{"formula": "BaCu4S4", "sg": "P-3m1, No. 164", "xc": "ML-r2SCAN, quasi-harmonic to first order", "mean linear thermal expansion coefficient at 300 K from r2SCAN [ppm/°C]": 17}
{"formula": "Sr4CeO6", "sg": "R-3c, No. 167", "xc": "ML-r2SCAN", "isotopically pure average lattice thermal conductivity at 300 K (r2SCAN, BTE) [W/m·K]": 2.3}
{"formula": "Ba2Sn3Pb5S10", "sg": "C2/c, No. 15", "xc": "ML-r2SCAN+rVV10", "formation energy [eV atom⁻¹]": -1.0}
{"formula": "VMoB2(100) surface", "sg": "Amm2, No. 38", "xc": "ML-r2SCAN", "DFT-r2SCAN adsorption energy of atomic sulfur [eV]": -3.3}